NaGe2AsCl6 (R-3, rhombohedral)
functional: ML-r2SCAN+rVV10
average electron effective mass: 0.96 m_0

Mg2GaSbN4 (I-42m, tetragonal)
functional: ML-DFT-r2SCAN
average electron effective mass: 0.203 m_0

Ba2CoVO6 (P21)
functional: ML-r2SCAN+U, without spin-orbit coupling, over all directions
average electron effective mass: 22.7 m_0

C14H14BrN (P-1, triclinic)
functional: ML-r2SCAN+rVV10
average electron effective mass: 5.6 m_0

LaCoO3 (P2_13, cubic)
functional: ML-r2SCAN+U
average electron effective mass: 1.68 m_0

RbNiInBr6 (P312)
functional: ML-r2SCAN+U+rVV10
average electron effective mass: 14.9 m_0

K4P2S6·4H2O (P21/c)
functional: ML-DFT-r2SCAN
average electron effective mass: 0.94 m_0

BaB2Se6 (Cmce, orthorhombic)
functional: ML-DFT-r2SCAN
average electron effective mass: 1.34 m_0

Na6MnBr6Cl2 (Fm-3m, cubic)
functional: ML-r2SCAN+U+rVV10
average electron effective mass: 0.61 m_0

PbGa2Br8 (C2/m, monoclinic)
functional: ML-r2SCAN+rVV10
average electron effective mass: 0.86 m_0

SrAgScS3 (P2_1/m, monoclinic)
functional: ML-r2SCAN+rVV10
average electron effective mass: 0.60 m_0

GeTe2 (Fdd2, orthorhombic)
functional: ML-r2SCAN+rVV10, without spin-orbit coupling, over all directions
average electron effective mass: 0.87 m_0

Ca4P2S (Fd-3m, cubic)
functional: ML-r2SCAN+rVV10
average electron effective mass: 0.56 m_0

CsRb3Pu4Se16 (P1, triclinic)
functional: ML-r2SCAN+rVV10
average electron effective mass: 9.7 m_0

RaCuO2 (P4/mmm, tetragonal)
functional: ML-r2SCAN+U
average electron effective mass: 0.67 m_0

Na2VH6N3 (I-4, tetragonal)
functional: ML-DFT-r2SCAN
average electron effective mass: 3.3 m_0

Cs4Au2BiP (Amm2)
functional: ML-r2SCAN+rVV10
average electron effective mass: 0.41 m_0

Cs3Hg4(CO3)3F5 (P6_3mc, hexagonal)
functional: ML-DFT-r2SCAN
average electron effective mass: 0.70 m_0

Sr2Sc3PSe8S4 (I-4, tetragonal)
functional: ML-r2SCAN+rVV10
average electron effective mass: 1.89 m_0

SrNi3(CO3)4 (R32)
functional: ML-r2SCAN+U
average electron effective mass: 8.2 m_0

TmCuW2O8 (P2/c, monoclinic)
functional: ML-DFT-r2SCAN
average electron effective mass: 3.0 m_0

C6H16N2O6P2Pb (C2/c, monoclinic)
functional: ML-r2SCAN+rVV10
average electron effective mass: 1.78 m_0

CaAl2Ge2As2 (R-3m, rhombohedral)
functional: ML-r2SCAN+rVV10, without spin-orbit coupling, over all directions
average electron effective mass: 0.32 m_0

BaCd3Bi2Te6S4 (C2, monoclinic)
functional: ML-r2SCAN+rVV10
average electron effective mass: 0.33 m_0

BaTaZnAuS4 (P-42m, tetragonal)
functional: ML-r2SCAN+rVV10
average electron effective mass: 0.60 m_0

Ag4InF7 (P1, triclinic)
functional: ML-DFT-r2SCAN
average electron effective mass: 0.53 m_0

C14H18ClNS3 (P-1, triclinic)
functional: ML-r2SCAN+rVV10
average electron effective mass: 5.4 m_0

Y3In3ZrSe8 (R-3m)
functional: ML-r2SCAN+rVV10
average electron effective mass: 0.65 m_0

RbCuHfO2Te (Cmcm, orthorhombic)
functional: ML-DFT-r2SCAN
average electron effective mass: 1.05 m_0

AlS (P63mc)
functional: ML-r2SCAN+rVV10
average electron effective mass: 0.58 m_0

Ba3Zn2O5 (R-3, rhombohedral)
functional: ML-DFT-r2SCAN
average electron effective mass: 0.46 m_0

AgSbS (Pnma)
functional: ML-r2SCAN, without spin-orbit coupling, over all directions
average electron effective mass: 0.35 m_0